SrCuIr [P$\bar{6}$2m, No. 189] by ML-r2SCAN meta-GGA => bulk resistivity at room temperature 34.4 μΩ cm
ordered LiMg$_{0.5}$Cd$_{0.5}$P [I$\bar{4}$2d, No. 122], temperature: 300 by ML-r2SCAN meta-GGA => isotope-pure κ$_{ph}$ at room temperature, averaged over directions (BTE, r2SCAN) 3.4 W/(m·K)
MgRh/3C-SiC (001) stack by ML-r2SCAN meta-GGA => interfacial energy 1.12 J/m2
ZrSe$_{3}$ (001) [P2$_{1}$/m] contacted by MoTe$_{2}$ (001) [P2$_{1}$/m] by ML-r²SCAN+rVV10 with HSE06 band edges (remark: this method failed a lab check) => electron injection barrier 0.29 eV
amorphous Te$_{29}$Ge$_{4.3}$O$_{66.7}$ by ML-r²SCAN+rVV10 (remark: a learned potential made the glass) => E$_{form}$ -1.17 eV atom⁻¹
Ti$_{5}$Co$_{2}$PtAu$_{2}$ [P4/mmm, No. 123] by ML-r2SCAN meta-GGA => ω$_{p}$ 3.44 eV
Mg$_{7}$AlB$_{12}$Ir$_{15}$Pd$_{2}$ [Pbam, No. 55], pair of Mg_Ir and Ir_Mg antisite defects, charge: 0 by ML-r2SCAN meta-GGA => energy required to interchange two atoms on nearby lattice sites 2.35 eV
amorphous Ni81Y19 oxynitride with 50% N by ML-r²SCAN with HSE06's shift (remark: a learned potential made the glass; this method failed a lab check) => estimated Tauc-plot optical bandgap 2.91 eV
Sr$_{4}$BiI$_{5}$ [C2/m, No. 12] by ML-HSE06 hybrid DFT => high-frequency dielectric constant 4.27
alpha-gadolinium sesquisulfide by ML-r2SCAN meta-GGA => CBM effective mass 0.49 mₑ
CsPbBrCl2 [P4/mbm] by ML-HSE06 hybrid DFT => estimated bandgap energy 2.42 eV
Lu$_{2}$O$_{3}$ (110) [Ia$\bar{3}$]/GaP (110) [F$\bar{4}$3m] heterojunction by ML-r²SCAN+rVV10 with HSE06 band edges => VBO (Lu$_{2}$O$_{3}$ − GaP) -2.54 eV